Estimates from a network trained on simulations for real and hypothetical materials:

At the ML-HSE06 + spin-orbit coupling level, In0.0625Ga0.9375As0.8125P0.1875/Al0.8125Ga0.1875As0.875Sb0.125 on GaAs(001) (remark: this method failed a lab check) shows a ΔE_c (second layer relative to the first layer) of 0.12 eV.
At the ML-HSE06 + spin-orbit coupling level, the In0.4375Al0.5625As0.75Sb0.25/Hg0.0625Zn0.9375S0.8125Te0.1875 heterojunction, coherently strained to (001)-oriented InAs (remark: this method failed a lab check) shows a ΔE_c (second layer relative to the first layer) of -0.22 eV.
At the ML-HSE06 + spin-orbit coupling level, the Al0.9375Ga0.0625As0.375Sb0.625/Cd0.3125Mg0.6875Se0.5Te0.5 heterojunction, coherently strained to (001)-oriented GaSb (remark: this method failed a lab check) shows a ΔE_c (second layer relative to the first layer) of -0.17 eV.
According to ML-HSE06 + spin-orbit coupling, the AlAs0.875Sb0.125/In0.1875Al0.25Ga0.5625As0.3125Sb0.6875 heterojunction, coherently strained to (001)-oriented In0.77Ga0.23P (remark: this method failed a lab check) has a ΔE_c (second layer relative to the first layer) of 0.16 eV.